Calculated results with some random noise added

Task: estimate the approximate HSE06 result for migration of the W interstitial in rutile stannic oxide in P4$_2$/mnm (3+ charge state, unpaired electrons: 1) (remark: r2SCAN's barrier changed by +0.36 eV from the smaller supercell to the larger, so it may not be converged in the cell's size; In r2SCAN, at the lowest form, a mostly filled level lies 0.40 eV above the host's conduction edge, so with that method's gap the defect may not hold this charge there).
Answer: migration barrier (within the (0 0 1) plane) 1.1 eV

Q: What does approximate HSE06 give for migration of the C interstitial in rhombohedral yttrium oxyfluoride in R$\bar{3}$m (2- charge state) (remark: At the highest saddle the closed shell isn't the lowest electronic state)?
A: The migration barrier (within the (0 0 1) plane) is 2.12 eV.

Task: estimate the approximate r2SCAN result for Mn migration by the interstitial mechanism in WS2 in P63/mmc (bulk 2H, charge +2, unpaired electrons: 5).
Answer: migration barrier (within the (0 0 1) plane) 0.77 eV

Q: What does approximate r2SCAN give for Ga migration by the vacancy mechanism in CaF2 in Fm-3m (fluorite-type, on Ca's site, paired with a vacancy of Ca, charge -1)?
A: The migration barrier (in all three dimensions) is 1.38 eV.

Task: estimate the approximate r2SCAN result for migration of the Si interstitial in corundum aluminum oxide in R$\bar{3}$c (neutral charge state).
Answer: migration barrier (within the (0 0 1) plane) 2.63 eV